# Properties predicted by machine learning for known or invented materials

As5 La8 S3 (space group R-3m, rhombohedral) by ML-r2SCAN+rVV10 → free-carrier plasma frequency 3.9 eV
O7 Ti1 V2 (space group C2/c, monoclinic), (11-1) surface plane by ML-DFT-r2SCAN → r²SCAN adsorption energy of H -0.8 eV
amorphous Sc64B36 oxynitride with 38% N by ML-DFT-r2SCAN (remark: a learned potential made the glass) → static dielectric constant ε_0 16
melt-quenched amorphous Si0.74B0.22Al0.04O0.75N0.75 by ML-r2SCAN+rVV10 (remark: a learned potential made the glass) → Young's modulus (Y) 141 GPa
nickel metavanadate (NiV2O6) (space group C2/m, monoclinic), neutral Ni vacancy, Ni-rich chemical potentials by ML-DFT-r2SCAN → E_form 4.9 eV
PtGeSe(010) (Pca21)/Bi12SiO20(110) (I23) stack by ML-r2SCAN+rVV10 with HSE06 band edges → valence band step from Bi12SiO20 to PtGeSe 0.8 eV
Al1 Rb1 S2 (space group R-3c, rhombohedral), (01-12) surface plane by ML-DFT-r2SCAN → specific surface energy 0.2 J m-2
O3 Sr1 Zn2 (space group P42/mnm, tetragonal) by ML-DFT-r2SCAN → E_f -2.0 eV per atom
CsRbAt2O6 (space group Pm) by ML-r2SCAN+rVV10 → predicted band gap E_g 2.0 eV
Br8 Cs6 I4 Mg3 (space group Pnma, orthorhombic) by ML-r2SCAN+rVV10 → m_h* 6 mₑ
Nb3 Ni18 Ta1 (space group I4mm, tetragonal), (312) surface plane by ML-DFT-r2SCAN → work function φ 4.7 eV
Tl(0001) on BaO-terminated BaTiO3(001) by ML-r2SCAN+rVV10 with HSE06 band edges → n-type SBH 1.5 eV
boron arsenate (BAsO4) (space group P3121, trigonal) by ML-DFT-r2SCAN → CBM effective mass 0.6 mₑ
Al15 Hf1 Lu20 Pa3 Si32 Ti1 (space group Cm, monoclinic), (001) surface plane by ML-RPBE → RPBE adsorption energy of C 2.6 eV
mercury in tantalum at 400 K by ML-DFT-r2SCAN → grain boundary segregation free energy -0.5 eV
Ca3NiO(PO4)2 (space group C2/m) by ML-r2SCAN+U → E_f -2.9 eV per atom
amorphous La73Y27 oxide by ML-r2SCAN with HSE06's shift (remark: a learned potential made the glass; this method failed a lab check) → predicted Tauc-plot optical bandgap 4.9 eV
rubidium calcium hydride (RbCaH3) (space group P-1, triclinic) by ML-DFT-r2SCAN (remark: without LO-TO splitting) → highest-frequency Γ mode without LO–TO splitting 1187 cm⁻¹
Cr1 Rh2 Sn1 (space group Pmn21, orthorhombic), (100) surface plane by ML-RPBE → RPBE adsorption energy of Cl -1.2 eV
GaGeH3CO3 (space group P-31c, trigonal) by ML-r2SCAN0 → ε_∞ 2.7
Ta3B4 on GaN(000-1) by ML-r2SCAN with HSE06 band edges (remark: this method failed a lab check) → n-type SBH 0.6 eV
BaCa3Ag2 (space group C2/m) by ML-DFT-r2SCAN → mean linear CTE at 300 K 19 ppm/K
Cd2 Ni1 Zn8 (space group C2/m, monoclinic) by ML-DFT-r2SCAN → free-carrier plasma frequency 6.7 eV
melt-quenched amorphous Al2O3–MgO–Ta2O5–SiO2 (19.5 mol% Al2O3, 38.9 mol% MgO, 14.8 mol% Ta2O5, 26.8 mol% SiO2) by an ML model of a learned potential → ρ_mass 4.2 g/cm3